Neural-network predictions (not simulated directly)

| crystal | space group | system | functional | remark | result |
|---|---|---|---|---|---|
| Rb4H2ICl | P2/m | - | ML-r2SCAN+rVV10 | - | estimated least direct gap 3.81 eV |
| La3PtGa3Sn2 | P-62m | - | ML-r2SCAN meta-GGA | - | states at Fermi level 0.508 per eV per atom |
| Nb8In8BNO31 | P-1 | - | ML-r2SCAN shifted to the HSE06 gap | - | refractive index at 589 nm (along c) 2.24 |
| Al2Se2S | C2/m | - | ML-r2SCAN+rVV10 | - | hole density of states mass 2.21 m_e |
| NiScTe2 | Cmce | - | ML-r2SCAN+rVV10 | - | interband ε2 (1.25 eV) 8.4 |
| Y3GaS6 | Cmc2_1 | - | ML-r2SCAN meta-GGA | - | hole density of states mass 1.71 m_e |
| Pu(NO2)3 | R3m | nitrogen self-interstitial (N_i), defect formation energy minimized over growth conditions | ML-r2SCAN with HSE06 band edges | further charges may be stable | formation energy with Fermi level at valence band top (charge -1) 5.44 eV |
| La3Zn3C2TaO14 | P321 | - | ML-r2SCAN meta-GGA | - | elastic constant (C33) 193 GPa |
| Sr3SnTe2O9 (10-2) surface | C2/c | from the bulk band edges | ML-r2SCAN+U | - | electron affinity 2.06 eV |
| In3Ag3Te2As2S7 | P2_1/c | - | ML-r2SCAN meta-GGA | - | estimated least direct gap slope with log volume 1.34 eV |
| BaSr5O6 | C2/m | - | ML-r2SCAN+rVV10 | - | vibrational free energy (600 K) -122 meV/atom |
| SrMg2In20Sn4Ir4 | P4_2/nnm | - | ML-r2SCAN meta-GGA | - | reflectance (450 nm) 66.3 % |